# Output of a DFT surrogate for possibly hypothetical materials (not calculations)

| Crystal | Space group | Theory | Result |
|---|---|---|---|
| ZrSiTe6 | Pm, monoclinic | ML-r2SCAN+rVV10 and r2SCAN | max. longitudinal piezo voltage constant g 85 mV m/N |
| PbK3F7 | Cm, monoclinic | ML-r2SCAN meta-GGA | reflectance in the transparent region below the gap 0.0351 |